Rough figures, taken from calculations and perturbed at random.

Estimated metastable (1-/2-) thermodynamic transition level above the valence band edge for a vacant N site complexed with an interstitial H atom in sinoite (Si2N2O) (remark: v_N–H_i can rearrange into a lower defect) (approximate hybrid DFT (HSE06)): 4.6 eV.
The short answer is that the approximate hybrid DFT (HSE06) metastable (1+/0) thermodynamic transition level above the valence band edge for a vacancy of Zr next to interstitial H in ZrSiO4 (I41/amd) (remark: the host may rearrange around v_Zr–H_i(+1); the host may rearrange around v_Zr–H_i(0)) is about 1.5 eV.
The approximate DFT (r2SCAN) number for the metastable (1-/2-) thermodynamic transition level above the valence band edge of C replacing O complexed with S replacing O in monoclinic HfO2 (remark: a level of C_O–S_O may be missing) is 2.2 eV.
Result for Ta on Hf's site in HfZrO4 (Pc, an ordered alloy), approximate DFT (r2SCAN) level, metastable (1-/2-) thermodynamic transition level above the valence band edge: about 4.27 eV.
The metastable (1+/0) thermodynamic transition level above the valence band edge that approximate hybrid DFT (HSE06) assigns to C on O's site in hexagonal La2O3 (P-3m1) is about 2.57 eV.
Question: For Al replacing Hf complexed with Si replacing Hf in ordered Hf0.5Zr0.5O2 (No. 7, alloy in an ordered configuration) (remark: some electrons of Al_Hf–Si_Hf(-3) may be the host's own), what is the metastable (2-/3-) thermodynamic transition level above the valence band edge in approximate DFT (r2SCAN)? Answer: 3.39 eV.
Modelling P replacing Si complexed with P replacing Si in β-Si3N4 (No. 176) (remark: some electrons of P_Si–P_Si(-4) may be the host's own; P_Si–P_Si(-4) may not be converged) with approximate DFT (r2SCAN), one finds that the metastable (3-/4-) thermodynamic transition level above the valence band edge is 4.12 eV.
The metastable (0/1-) thermodynamic transition level above the valence band edge that approximate hybrid DFT (HSE06) assigns to Hf on Al's site next to interstitial N in wurtzite AlN (P63mc) is 6.23 eV.
Evaluating the metastable (0/1-) thermodynamic transition level above the valence band edge for S replacing O complexed with an interstitial H atom in alpha-quartz SiO2 with approximate DFT (r2SCAN) gives about 3.23 eV.
The entry for P on N's site next to a vacancy of N in wurtzite GaN (P63mc) records the approximate DFT (r2SCAN) metastable (3+/2+) thermodynamic transition level above the valence band edge as 0.23 eV.
Checked the approximate DFT (r2SCAN) metastable (0/1-) thermodynamic transition level above the valence band edge for Mg on Zn's site next to a vacancy of In in InGaZnO4 (P2/m, an ordered alloy) (remark: the host may rearrange around Mg_Zn–v_In(0); Mg_Zn–v_In can rearrange into a lower defect) and got about 0.16 eV.
The predicted metastable (2+/1+) thermodynamic transition level above the valence band edge for C on O's site next to Si on Ga's site in beta-Ga2O3 (C2/m), using approximate DFT (r2SCAN), is about 0.6 eV.
With the approximate DFT (r2SCAN) functional, the metastable (1-/2-) thermodynamic transition level above the valence band edge for Ca replacing Zr complexed with La replacing Zr in monoclinic ZrO2 (No. 14) (remark: the host may rearrange around Ca_Zr–La_Zr(-1)) works out to about 1.68 eV.
